Calculated results with some random noise added

formula  symmetry  case  method  remark  result
α-Al2O3  R-3c  interstitial H immediately neighbouring one Ge atom in place of a host Al atom  approximate HSE06  -  -1/-2 ionization level above the VBM 5.99 eV
rutile GeO2  -  N_O-H_i complex  approximate HSE06  -  neutral binding energy 3.68 eV
β-Si3N4  -  C occupying one Si site with the P-on-Si substitution as its nearest neighbour  approximate HSE06  -  binding energy evaluated at the valence band's top 0.26 eV
ZnSe  F-43m  Fe migration by the interstitial mechanism, zinc-blende, charge +1, unpaired electrons: 3  approximate r2SCAN  The search reached its limit of time before it had tried every likely hop, so a lower path is likelier than usual  energy barrier for diffusion (excluding formation) (in all three dimensions) 0.72 eV
SiO2  P3221  -1 state of P in interstitial configuration, α-quartz  approximate r2SCAN  -  hopping barrier for long-range diffusion (along [0 0 1]) 1.42 eV
zinc-blende ZnTe  -  -1 state of P on interstitial sites  approximate HSE06  The final single points moved r2SCAN's barrier by -0.15 eV, so it depends on the k-points, or on which electronic state a run finds  migration barrier (at least along [1 0 -1]) 0.69 eV
3C-SiC  -  C vacancy  approximate HSE06  -  location of ε(+1/0) above the valence band edge 1.7 eV
La2O3  P-3m1  bromine migration by the interstitial mechanism, hexagonal, charge -1  approximate HSE06  -  hopping barrier for long-range diffusion (within the (0 0 1) plane) 0.75 eV
monoclinic ZrO2  P21/c  complex of a Ga_Zr substitution and substitutional Sr on the Zr sublattice  approximate HSE06  the host may rearrange around Ga_Zr–Sr_Zr(-1)  position of the -1/-3 level above the VBM 1.62 eV
wurtzite GaN  P63mc  In at a site normally held by Ga as a nearest neighbour of interstitial N  approximate HSE06  -  +1/0 charge-state transition energy above the VBM 2.05 eV
InGaZnO4  P2/m  Al_Zn substitution next to a F_i interstitial, an ordered alloy  approximate HSE06  the host may rearrange around Al_Zn–F_i(+1); F_i can rearrange into a lower defect  stabilization energy of the pair in Al_Zn(+1) + F_i(0) → Al_Zn–F_i(+1) 0.99 eV
tetragonal SrTiO3  I4/mcm  complex of aluminum replacing a titanium atom and a strontium vacancy  approximate HSE06  sensitive to the host's soft mode; the perfect host can distort, which the reference lacks; the host may rearrange around Al_Ti–v_Sr(0); the host may rearrange around v_Sr(0)  binding energy (positive if they attract) (Fermi level at the host's own trapped hole's level) 0.48 eV